Surrogate-model predictions

1. LaMg(100)/Y3Ge5(011) interface: surrogate r²SCAN+rVV10 ideal work of separation 2.69 J/m²
2. InGaSb2(100) [zincblende (110)]/Ca4Bi2O(001) interface: surrogate r²SCAN+rVV10 ideal work of separation 0.48 J/m²
3. rhenium(0001)/Cu2SnTe3(010) interface: surrogate r²SCAN+rVV10 ideal work of separation 2.02 J/m²
4. LuRh2(110)/niobium phosphide (103) interface: surrogate r²SCAN+rVV10 ideal work of separation 3.83 J/m²
5. copper dialuminide (101)/niobium diantimonide (10-1) interface: surrogate r²SCAN+rVV10 ideal work of separation 1.43 J/m²
6. nickel monoboride (010)/PtGeSe(010) interface: surrogate r²SCAN+rVV10 (remark: this method failed a lab check: work of separation) ideal work of separation 1.38 J/m²
7. tantalum diboride (10-11)/lead(111) interface: surrogate r²SCAN+rVV10 ideal work of separation 1.45 J/m²
8. I4/m Nb5Te4(110) on Fm-3m SrO(100): surrogate r²SCAN+rVV10 (remark: this method failed a lab check: work of separation) ideal work of separation 0.4 J/m²
9. TiAl(101) on LaScO3(010) (orthorhombic perovskite structure): surrogate r²SCAN+rVV10 (remark: this method failed a lab check: a work of adhesion's change between two substrates) ideal work of separation 1.76 J/m²
10. palladium(100)/copper(110) interface: surrogate r²SCAN+rVV10 ideal work of separation 3.6 J/m²
11. ScNiBi(110)/titanium dioxide (110) [P42/mnm] interface: surrogate r²SCAN+rVV10 ideal work of separation 1.76 J/m²
12. VRh3(111)/titanium diboride (0001) interface: surrogate r²SCAN+rVV10 ideal work of separation 5.92 J/m²